Surrogate-model predictions for possibly hypothetical materials.

amorphous GeAsTeS (atomic ratio Ge:As:Te:S = 23:41:18:18) / ML-r2SCAN+rVV10 (remark: a learned potential made the glass) / density: 4.57 g/cm³
Ti2NiBaO6 (Fm-3m) / ML-HSE06 hybrid DFT / predicted band gap: 3.50 eV
W2BeBaS8 (I-4m2) / ML-r2SCAN meta-GGA / electron effective mass: 1.17 electron masses
C2/m Ga2O3(100) on Cmce BaB2Se6(001) / ML-r2SCAN+rVV10 with HSE06 band edges / valence offset (film less substrate): -1.94 eV
Pt2Sn4NiSrBa2 (P-4m2) / ML-r2SCAN meta-GGA / predicted band gap: 0.00 eV
Au2Pd8Se (013) surface (Imm2) / ML-r2SCAN meta-GGA / work function: 5.08 eV
amorphous Al–Te–O (37.6 at.% Al, 2 at.% Te and 60.4 at.% O) / ML-r2SCAN+rVV10 (remark: a learned potential made the glass) / Young's modulus: 158 GPa
PbHfO3/CaTi0.5Zr0.5O3, (001) orientation, at the in-plane lattice constant of SrHf0.5Ti0.5O3 / an ML model of a dielectric-dependent hybrid + spin-orbit coupling (remark: this method failed a lab check) / electron barrier from the first layer into the second: 0.34 eV